Hg₃Ba₈MnP₈O₃₂ in P3̄, no. 147 by ML-PBE0 → volume 15 Å³ per atom
WNb2Ga2 in Cmcm by ML-DFT (r2SCAN) → D(E_F) with spin-orbit interaction 0.35 per eV per atom
Im-3m Ta(110) on R-3m KLuS2(10-14) by ML-r2SCAN+rVV10 with HSE06 band edges (remark: this method failed a lab check) → hole injection barrier 2.9 eV
NbIn₂O₅ in P2₁/c, no. 14, (110) face, from the bulk band edges by ML-hybrid DFT (HSE06) → electron affinity 3.7 eV
IrMn₂Mo in Imm2, no. 44 by ML-DFT (r2SCAN) → maximum plasma frequency 3.9 eV
Mg2Tl4Si3Te6S5 in Pmc21 by ML-r2SCAN+rVV10 → volume 29 Å³ per atom
In₄Te₉PdPt₆ in P4₃32, no. 212 by ML-r2SCAN+rVV10 → estimated E_g (with SOC) 0.0 eV
TiRh2Au in Pmmn by ML-DFT (r2SCAN) → reflectance at a wavelength of 550 nm 61 %
ordered SnSe₀.₅S₀.₅ in R3m, no. 160 by ML-r2SCAN+rVV10 → vibrational contribution to the free energy at 100 K 13 meV per atom
VAlO₄ in Cmcm, no. 63 by ML-DFT (r2SCAN) → Fröhlich coupling constant α for holes 2.5
interface of MgS with InP, (001) orientation, at the in-plane lattice constant of InP by ML-HSE06+SOC → estimated energy gap of InP 1.4 eV
AuPt₃Pd₂ in P4/mmm, no. 123 by ML-DFT (r2SCAN) → reflectance at a wavelength of 450 nm 66 %
Sr₃TeS₂ in P3̄m1, no. 164 by ML-r2SCAN+rVV10 → zero-point energy 26 meV per atom
SnSr₃Te₄ in Pmn2₁, no. 31 by ML-r2SCAN+rVV10 → bandgap pressure coefficient α_P -104 meV/GPa
Pt₃Cu₄Al₄La in P2/c, no. 13 by ML-DFT (r2SCAN) → crystal density 10 g/cm^3
CrFe2Ru in P42/nmc by ML-DFT (r2SCAN) → imaginary part of the dielectric function at 633 nm 37
InZn₃Fe₄Ba₂ in P4̄m2, no. 115 by ML-DFT (r2SCAN) → interband imaginary permittivity ε″ at 3 eV 11
Ag4GeP10 in R3m by ML-DFT (r2SCAN) → ρλ figure of merit along the worst transport axis 199 ×10⁻¹⁶ Ω m²
AlBaF₅ in Pbcm, no. 57, at 300 K by ML-DFT (r2SCAN) → κ_L along c 1.9 W/(m·K)
CaY6Te8 in Fm-3m by ML-r2SCAN+rVV10 (remark: probably metallic, and in good metals electrons carry most of the heat) → theoretical minimum κ_L 0.51 W/(m·K)
Ni₂W in Immm, no. 71 by ML-DFT (r2SCAN) → estimated E_g (with SOC) 0.0 eV
Mn₄TlS₈ in Pbcn, no. 60 by ML-DFT (r2SCAN) → heat of formation with spin-orbit effects included -0.7 eV/atom
RhW₃B₃ in Cmcm, no. 63 by ML-DFT (r2SCAN) → interband imaginary permittivity ε″ at 5 eV 13
AlCaO₃ in Pnma, no. 62 by ML-r2SCAN+U → width of the widest forbidden frequency range between phonon bands 66 cm-1